Estimates for ideal, clean interfaces

crystal  method  W_sep [J/m^2]
F-43m TiPtGe(100) on C2/m BaBiO3(111)  surrogate r2SCAN+rVV10  2.8
Bi2Se3(0001) on top of Li3P(0001)  surrogate r2SCAN+rVV10  0.4